This document contains no calculations or measurements, only machine-learned estimates of what each named method would give. Some random noise has been added.

Surrogate r2SCAN relaxed film-substrate work of separation for In(101) on TiSi(210) (FeB structure) with 7.6e14 S atoms per square centimetre trapped beneath the film (remark: not checked against measurements): about 0.38 J/m2.
The surrogate r2SCAN data give the segregation energy for an interface between Sc and SiGe(001) containing P substituting for Si (remark: an idealized interface) as -1.1 eV.
Our surrogate HSE06 estimate of the binding energy for substitutional vanadium on the Si site adjacent to a single Cr atom replacing Ge in SiGe, ordered as zinc blende (the real alloy is random) (remark: all defects neutral) is 2.62 eV.
The relaxed film-substrate work of separation that surrogate r2SCAN assigns to Mo(110) on TaN-ended ε-Fe2N-type Ta2N(10-11) with 7.8 atoms/nm² of F trapped beneath the film (remark: not checked against measurements) is about 0.79 J/m2.
The entry for substitutional F on the Se site and Sn substituting for Zn side by side in ZnSe (F-43m) records the surrogate HSE06 binding energy (cost of moving the two defects far apart, all species neutral) as 2.2 eV.
Turning to a complex of one Co atom in an interstitial position and an interstitial Co atom at nearest-neighbour separation in zinc-blende BAs, the surrogate HSE06 pairing energy (isolated neutral defects minus neutral pair, positive if bound) amounts to 0.9 eV.
Note on the Na interstitial where Ni3Ge meets Si(001) (remark: an idealized interface): interfacial dopant segregation energy with surrogate r2SCAN is about -1.9 eV.
In this work, the pair binding strength (energy by which the neutral pair lies below its separate neutral constituents) for the 1NN complex of one N atom in an interstitial position with Br at a site normally held by N in AlN at the surrogate HSE06 level is 3.5 eV.
With exchange and correlation described by surrogate HSE06, the pair binding energy for an extra vanadium atom between lattice sites adjacent to As substituting for N in cubic BN (remark: all defects neutral) is 1.3 eV.
